Estimates, from a fitted model

# ML-estimated melting point [K]; ML-estimated ΔH_f [eV per atom]
Mg₆Sn₃As₂O₁₅ | 1734 -2.4
Cs₃TbBiCl₉ | 999 -2.0